Estimated by a model fitted to DFT

zirconium nitride (100) [Fm-3m]/SrMg2Sb2(10-11) [P-3m1] | surrogate r2SCAN+rVV10 (remark: this method failed a lab check: work of separation) | work of separation 0.87 J/m²
CaAg(010) [Cmcm]/RbLuSe2(10-14) [R-3m] | surrogate r2SCAN+rVV10 (remark: this method failed a lab check: work of separation) | work of separation 0.86 J/m²
R32 Ni3Se2(10-11) on Pnma FeB(210) | surrogate r2SCAN+rVV10 | work of separation 1.92 J/m²
Ag3Sn(001) [Pmmn]/LiRhO2(10-14) [R-3m] | surrogate r2SCAN+rVV10 (remark: this method failed a lab check: work of separation) | work of separation 1.49 J/m²
Fd-3m ZrW2(100) on Fd-3m HfW2(100) | surrogate r2SCAN+rVV10 | work of separation 7.5 J/m²
VNi3(101) [I4/mmm]/lanthanum oxysulfide (0001) [P-3m1] | surrogate r2SCAN+rVV10 (remark: this method failed a lab check: work of separation) | work of separation 2.14 J/m²
copper(100) [Fm-3m]/indium niobate (010) [P2/c] | surrogate r2SCAN+rVV10 (remark: this method failed a lab check: work of separation) | work of separation 1.34 J/m²
zinc selenide (110) [F-43m]/antimony selenide (101) [Pnma] | surrogate r2SCAN+rVV10 | work of separation 0.26 J/m²